A fitted model's guesses for materials that may not exist:

| formula | symmetry | system | functional | remark | result |
|---|---|---|---|---|---|
| CMo4S8 | F-43m, #216 | neutral missing S atom, S-rich | ML-r²SCAN | - | formation enthalpy 2.38 eV |
| K3Ti(O2)2F3 | Cmcm | - | ML-r²SCAN | - | electron effective mass 10.4 m₀ |
| amorphous Co56Nb44 oxynitride with 10% N | - | - | ML-r2SCAN+rVV10 | a learned potential made the glass | tensile modulus 92 GPa |
| R-3m PtCoO2(01-12)/P6_3/mmc tungsten disulfide (0001) | - | - | ML-r2SCAN+rVV10 with HSE06 band edges | this method failed a lab check | Schottky barrier to the conduction band 0.75 eV |
| phosphorus oxynitride | P2_1/c, #14 | interstitial N | an ML model of the study of a defect (r2SCAN, against HSE06's band edges) | further charges may be stable | formation energy of the defect with the Fermi level at mid-gap, under growth conditions that favour it 5.00 eV |
| amorphous HfBOxNy (Hf:B = 65:35, O:N = 50:50) | - | - | ML-r2SCAN+rVV10 | a learned potential made the glass | density 7.97 g/cm^3 |
| AgAlSnSe4 | P21 | at 300 K | ML-r²SCAN | - | lattice thermal conductivity without isotope scattering 1.17 W/m-K |
| KZnSb(0001) slab | P6_3/mmc, #194 | - | ML-r²SCAN | - | E_vac − E_VBM 1.46 eV |